Crystal & Space group & System & Theory & Result \\
\hline
RhCu7Al6 & P3m1 & (11-22) surface & an ML model of the study of adsorption in HSE06+D4 (starting from r²SCAN's structures) & E$_{ads}$ of CO (HSE06+D4) -1.5 eV \\
RuSbTe & Pmn21 & (103) surface & ML-r²SCAN & *H$_2$O adsorption energy ΔE from r2SCAN -0.7 eV \\
(102) MgIr$_4$Zn$_8$ surface & I4/mmm, tetragonal & - & ML-r²SCAN & r²SCAN adsorption energy of H -0.6 eV \\
(011) Tb$_2$Ni$_3$Si$_5$ surface & Ibam, orthorhombic & - & ML-r²SCAN & r²SCAN adsorption energy of O -1.5 eV \\
(111) YTl$_3$ surface & Pm-3m, cubic & - & ML-RPBE & adsorption energy of OH calculated with the RPBE functional -1.1 eV \\
AgGa2Te3 & Immm & (103) surface & ML-RPBE & adsorption energy of CO calculated with the RPBE functional -0.1 eV \\
(110) Mg$_4$In$_4$Sn$_5$ surface & I4/m, tetragonal & - & ML-RPBE & oxygen adsorption energy calculated with the RPBE functional -0.6 eV \\
(10-10) Pd$_3$AuP$_8$ surface & R-3, rhombohedral & - & ML-BEEF-vdW, on RPBE's structures & H adsorption energy (BEEF-vdW) -0.4 eV \\
(110) WSn$_2$ surface & I4/mmm, tetragonal & - & ML-RPBE & hydrogen adsorption energy calculated with the RPBE functional -0.4 eV \\
(110) InPO$_4$ surface & I4mm, tetragonal & - & ML-RPBE & carbon adsorption energy calculated with the RPBE functional 4.8 eV \\
MgHg3Te4 & Pmn21 & (100) surface & ML-RPBE & hydrogen adsorption energy calculated with the RPBE functional 1.2 eV \\
LaAgIn5 & P4/mmm & (103) surface & ML-r²SCAN & *NH$_3$ adsorption energy ΔE from r2SCAN -0.9 eV \\